CrO3 (P63/m) by ML-DFT (r2SCAN) => electron band mass 7.4 m_e
ZnMg3Li8I12Cl4 (P-3) by ML-r2SCAN+rVV10 => electron band mass 0.63 m_e